Learned estimates of DFT results for real and hypothetical materials (not simulated directly).

We ran ML-r2SCAN+rVV10 with HSE06 band edges on the Fddd Sc₂Te₃(001)/Fd-3m MgAl₂O₄(110) heterojunction and found that its valence band discontinuity ΔE_v (positive if higher in the film) is 4.0 eV.

We ran ML-r2SCAN+rVV10 with HSE06 band edges on the Fm-3m CdF₂(110)/Cmcm DyCl₃(010) heterojunction (remark: 4f levels left out) and found that its valence band discontinuity ΔE_v (positive if higher in the film) is -0.4 eV.

When the Im-3 IrAs₃(110)/Pnma SrTa₂O₆(100) heterojunction is calculated with ML-r2SCAN+rVV10 with HSE06 band edges, the valence band discontinuity ΔE_v (positive if higher in the film) is 4.7 eV.

When the Pbca HfO₂(011)/I-42d CuInSe₂(110) heterojunction is calculated with ML-r2SCAN+rVV10 with HSE06 band edges, the valence band discontinuity ΔE_v (positive if higher in the film) is -3.0 eV.

When the P-3m1 La₂O₃(01-11)/I-42d AgAlS₂(110) heterojunction is calculated with ML-r2SCAN+rVV10 with HSE06 band edges, the valence band discontinuity ΔE_v (positive if higher in the film) is -1.1 eV.

When P212121 BaGeO3(001) on P-4m2 InGaP2(100) [zincblende (110)] is calculated with ML-r2SCAN+rVV10 with HSE06 band edges, the valence band discontinuity ΔE_v (positive if higher in the film) is -3.0 eV.

We ran ML-r2SCAN+rVV10 with HSE06 band edges on the R-3c LaAlO₃(10-14)/P4₂/mnm GeO₂(100) heterojunction and found that its valence band discontinuity ΔE_v (positive if higher in the film) is -0.1 eV.

We ran ML-r2SCAN+rVV10 with HSE06 band edges on the P6₃mc BeO(10-10)/Amm2 BaTiO₃(010) heterojunction and found that its valence band discontinuity ΔE_v (positive if higher in the film) is 0.0 eV.

When the F-43m BeS(110)/R-3m KTbS₂(10-14) heterojunction is calculated with ML-r2SCAN+rVV10 with HSE06 band edges (remark: 4f levels left out), the valence band discontinuity ΔE_v (positive if higher in the film) is -0.5 eV.

When the P-4m2 AlInAs₂(112) [zincblende (110)]/Cm ScAl₃N₄(010) [wurtzite (11-20)] heterojunction is calculated with ML-r2SCAN+rVV10 with HSE06 band edges, the valence band discontinuity ΔE_v (positive if higher in the film) is 1.9 eV.

When the Fm-3m CrN(100)/P4₂/mnm GeO₂(110) heterojunction is calculated with ML-r2SCAN+rVV10 with HSE06 band edges, the valence band discontinuity ΔE_v (positive if higher in the film) is 2.7 eV.

When the Fm-3m CdF₂(111)/I-42m Zr₃GeO₈(001) heterojunction is calculated with ML-r2SCAN+rVV10 with HSE06 band edges, the valence band discontinuity ΔE_v (positive if higher in the film) is -1.4 eV.